Crystal, Space group, System, Functional, Surface formation energy [J/m^2]
In₃Ti₂LiNa₂, P4̄m2, (100) face, ML-r2SCAN meta-GGA, 0.66
Bi₃Th₅Am₂O₅, P1, (011) face, ML-r2SCAN meta-GGA, 0.86
Ba6O(FeO3)3Br, Pbcm, (100) surface, ML-r2SCAN+rVV10, 0.84
Sn₁₅ZrO₃₂, R3̄m, (0001) face, ML-r2SCAN meta-GGA, 1.37
Ga₂S, P6₃/mmc, (101̄2) face, ML-r2SCAN+rVV10, 0.36
Al₄Pd₂Y, I4/mmm, (001) face, ML-r2SCAN meta-GGA, 1.56
Ni2Ga3, Cmcm, (010) surface, ML-r2SCAN meta-GGA, 1.40
Na2Hf2Al6C7, P-3m1, (01-11) surface, ML-r2SCAN meta-GGA, 1.31
Sr6Ta3Ga3Mo3O26, I-4, (301) surface, ML-r2SCAN meta-GGA, 1.13
Ir₁₂Zn₁₁Li₁₃, P1, (11̄0) face, ML-r2SCAN meta-GGA, 1.23
ScAsS, Pnma, (210) surface, ML-r2SCAN meta-GGA, 0.62
LaY2Si4, Immm, (001) surface, ML-r2SCAN meta-GGA, 1.01